README: all listed values are machine-learned estimates of what the stated method would give and should not be cited as calculations or measurements. Some random noise has been added.

Q: What is the ML-estimated r2SCAN interface segregation energy (referenced to the dopant inside the semiconductor, negative if the best interface site attracts it) for the Ca/SiGe(001) interface with one Se atom in place of a host Si atom (remark: an idealized interface)? A: -3.1 eV.
The entry for the Co(0001)/ThO2(111) (fluorite structure) junction incorporating 10.6 S atoms per square nanometre (remark: not checked against measurements) records the ML-estimated r2SCAN relaxed work of separation as 0.2 J/m².
When interstitial Ru trapped by a vacancy whose nearest neighbours include two Se in germanium is treated with ML-estimated HSE06, the interstitial trapping energy (energy before capture minus energy after, neutral charge states throughout) is 2.59 eV.
Evaluating the segregation energy per dopant atom for one vanadium atom in an interstitial position at the boundary between Si(001) and a film of Ti (hcp) (remark: an idealized interface) with ML-estimated r2SCAN gives about -3.26 eV.
The best-site segregation energy (interface minus semiconductor interior) that ML-estimated r2SCAN assigns to a substitutional B atom at an interface site in the Ta/Ge(111) stack (remark: an idealized interface) is -1.0 eV.
At the ML-estimated HSE06 level, the interstitial-to-cluster binding energy for the dopant-decorated vacancy Mg3V in silicon with an extra Hf atom between lattice sites attached (remark: all defects neutral) is 1.61 eV.
[ML-estimated HSE06] The neutral complex binding energy for a pair of adjacent defects in α-Al2O3 comprising Si substituting for O and P occupying one O site is 2.4 eV.
System: TiO2-ended cubic perovskite-type BaTiO3(001) covered first with 0.56 ML of H and then with Ir(001) (remark: this method failed a lab check: a work of adhesion's change between two substrates); functional: ML-estimated r2SCAN+rVV10; relaxed work of separation: 0.75 J/m².
For the segregation energy (final minus initial energy as the dopant leaves the semiconductor interior for the best interface site) for a single Ta interstitial in the interfacial region of Cr (bcc)/Si(111) (remark: an idealized interface), the ML-estimated r2SCAN value is -3.41 eV.
We report the ML-estimated HSE06 defect-pair binding energy for the nearest-neighbour pair of the As-on-Se substitution and one Zr atom in place of a host Zn atom in ZnSe (F-43m) (remark: all defects neutral) as about 3.1 eV.
We report the ML-estimated r2SCAN work of separation (relaxed separated slabs minus the joined interface, per unit area, with the impurity on its preferred side) for the interface between Hf(0001) and LiCl(001) (rock salt structure) containing P at 7.0 atoms per nm² (remark: not checked against measurements) as about 0.4 J/m².
Turning to a monovacancy with two Zn and two Sn substituted in its first shell in germanium, the ML-estimated HSE06 cluster binding energy (isolated neutral vacancy and dopants minus the neutral cluster) amounts to 3.7 eV.
